Estimates, from a fitted model

Columns: ML-estimated Young's modulus [GPa]; ML-estimated formation enthalpy [eV per atom]; ML-estimated incompressibility [GPa]; ML-estimated point of fusion [kelvins]
ErLuAs2 136 -1.6 90 2600
Mn13Zn126 109 -0.08 80 860
EuAl2Sn2 66 -0.45 46 1200
BaGe2Se3 43.3 -1.0 33 1100
InRh3 (Pm-3m) 189 -0.22 200 1700
B4N 488 -0.45 210 2200
Ti3Si0.43Ge0.57C2 317 -0.9 170 2500
Au3Ga 55 -0.12 130 830
TiN0.291C0.679 487 -1.3 260 3200
Ni6S5O16 123 -1.3 90 1200
Sr3Co(CN)3 68 -0.64 61 1400
Zr7Nb3Ca7N3 90 -0.51 72 1500
TaP1.98Sb0.02 292 -0.73 190 2100
Co0.84Hf0.16Sn 174 -0.22 130 1400
In2O5SSr3 114 -2.5 100 1800
Y0.01Zn2.99Sb2 49.4 -0.12 51 900
Ru3C 326 0.07 310 1900
Co0.79Fe0.21Ga 210 -0.27 170 1300
Na0.23K0.77AsSe2 23.7 -0.66 17 710
Mn2GaB2 226 -0.35 130 1500
MnV4Zn2SiO15 109 -2.4 110 1300
Mn2.2Nb0.8 211 -0.14 150 1700
NdAl10Ag2 119 -0.22 90 1100
MnGe2O6 306 -1.9 220 1500
ZrB1.182Ga0.788 289 -0.8 160 2200
Al1.39Pt2.61 205 -0.9 220 1700
Ti0.85V0.15C 466 -0.9 250 3000
Ti0.06Nb0.94N 405 -1.2 300 2600
K2CrS4 20.1 -1.0 17 850
AgScSe2 63 -1.2 61 1400
GeCa2(FeAs)6 (I4/mmm) 91 -0.45 76 1400
Cl9N10 8.5 0.18 5.7 170